{"compound": "CaZr2H6", "space_group": "P3m1, No. 156", "system": "(0001) surface plane", "method": "ML-r2SCAN meta-GGA", "workfunction [eV]": 2.42}